Surrogate-model predictions

estimated DFT-HSE06 predicts that the calcium-germanium pair (Ca_Si–Ge_Si) in β-silicon nitride (No. 176) has an E_bind ((Ca_Si–Ge_Si)× formed from Ca_Si× + Ge_Si×, energy cost of separating the pair) of 0.23 eV.

surrogate DFT-HSE06 gives the indium-carbon pair (In_Ge–Cᵢ) in germanium an E_bind (neutral pair from neutral constituents, energy cost of separating the pair) of 0.93 eV.